Rough figures, taken from calculations and perturbed at random.

In the approximate r2SCAN+rVV10 with HSE06 band edges description of an YPd₃(111) (Pm-3m) contact on WS₂(0001) (P6₃/mmc) (remark: this method failed a lab check: a barrier's change between two metals on one substrate), the hole Schottky barrier is 0.87 eV.
With exchange and correlation described by approximate r2SCAN with HSE06 band edges, the hole Schottky barrier for crystalline V3TiN4 on amorphous HfO2 (remark: a learned potential made the glass; doubtful) is about 3.8 eV.
Approximate r2SCAN with HSE06 band edges predicts the hole Schottky barrier for Al₂O₃ with a crystalline W₃Hf metal gate, with 2 interfacial O atoms per nm² (remark: a learned potential made the glass; doubtful) to be 4.40 eV.
For Ti₃Rh₅ on top of 6H-SiC(000-1) (remark: this method failed its lab check), we find the approximate r2SCAN with HSE06 band edges hole Schottky barrier to be 1.07 eV.
For a TaTe₄(100) (P4/mcc) contact on GaAs(110) (F-43m) (remark: this method failed a lab check: a barrier's change between two metals on one substrate), we find the approximate r2SCAN+rVV10 with HSE06 band edges hole Schottky barrier to be 0.39 eV.
